Estimated by a model fitted to DFT

TiSi2 [Fddd], substitutional La on the Ti sublattice diffusing with a Ti vacancy, C54
functional: estimated r2SCAN
kinetic barrier to long-range diffusion: 4.14 eV

zinc-blende InP, F_P-Mo_In pair
functional: estimated HSE06
remark: shallow levels aren't counted
+3/+2 level relative to the VBM: 0.41 eV

SiGe, ordered as zinc blende (the real alloy is random), Br_Si substitutional defect directly beside Si at an interstitial site
functional: ML-predicted HSE06
binding energy (positive if they attract) (between neutral defects): 1.37 eV

wurtzite BeO [P63mc], Sc at a site normally held by Be as a nearest neighbour of substitutional As on the Be site
functional: ML-predicted HSE06
remark: shallow levels aren't counted
transition level above valence band (+4/+3): 1.62 eV

rutile SnO2, Mn atom occupying a Sn site beside a Cu_Sn substitution
functional: ML-estimated HSE06
binding energy (positive if they attract) (Cu_Sn(-3) + Mn_Sn(0) → Cu_Sn–Mn_Sn(-3)): 0.39 eV

hexagonal La2O3, Al at a La site next to an extra, interstitial F atom
functional: estimated HSE06
E_B (neutral): 0.38 eV

zinc-blende ZnS, As on S's site next to Ta on Zn's site
functional: ML-predicted HSE06
pair binding energy for a Fermi level at the conduction band's bottom: 0.07 eV

c-BAs, Be on B's site next to Lu on B's site
functional: ML-predicted HSE06
binding energy when E_F lies at the valence band's top: 0.32 eV

silicon, interstitial Cu atom immediately neighbouring interstitial H
functional: ML-HSE06
Fermi-level-dependent binding energy at the conduction band's bottom: 1.18 eV

3C-SiC [F-43m], single F atom replacing C immediately neighbouring substitutional B on the C site
functional: ML-HSE06
binding energy associated with B_C(-1) + F_C(+3) → B_C–F_C(+2): 1.59 eV

monoclinic HfO2, nearest-neighbor pair of a Ni atom occupying a Hf site and Ca replacing a Hf atom
functional: estimated HSE06
energy gain upon Ca_Hf(-2) + Ni_Hf(-1) → Ca_Hf–Ni_Hf(-3): -0.01 eV

zinc-blende CdTe, interstitial N atom adjacent to the Cd vacancy
functional: ML-HSE06
energy gain upon v_Cd(-2) + N_i(0) → v_Cd–N_i(-2): 0.32 eV

rhombohedral LaAlO3, first-neighbour pair formed by Fe on the Al sublattice and Li at a site normally held by Al
functional: estimated HSE06
energy lowering upon pairing, Fe_Al(+2) + Li_Al(+1) → Fe_Al–Li_Al(+3): 0.01 eV

β-Ga2O3, K_Ga substitutional defect paired with a single N interstitial at nearest-neighbour distance
functional: ML-estimated HSE06
binding energy of the complex formed via K_Ga(0) + N_i(+1) → K_Ga–N_i(+1): 1.65 eV

wurtzite AlN [P63mc], single As atom replacing N paired with the Cr interstitial at nearest-neighbour distance
functional: ML-predicted HSE06
binding energy at E_F = the valence band's top: -1.42 eV

BN [F-43m], one Nb atom in place of a host B atom and Sc on the B sublattice on neighbouring sites
functional: estimated HSE06
binding energy for Nb_B(-2) + Sc_B(0) → Nb_B–Sc_B(-2): 0.98 eV